Approximate values from a learned model for possibly hypothetical materials (not first-principles results).

formula & space group & method & remark & result \\
\hline
TiAl$_3$(112)/GaPO$_4$(0001) interface & - & ML-r²SCAN+rVV10 with HSE06 band edges & this method failed a lab check & n-type barrier height 1.75 eV \\
Mn1 Se3 Th1(100) slab & No. 63 & ML-r2SCAN meta-GGA & - & ionization potential (IP) 5.53 eV \\
K1 Na2 Rb1 Se2 & No. 99 & ML-r²SCAN+rVV10 & - & ΔE$_f$ -1.31 eV/atom \\
P3 S2 Se1 Y6(010) slab & No. 26 & ML-r²SCAN+rVV10 & - & surface energy per unit area 0.96 J m-2 \\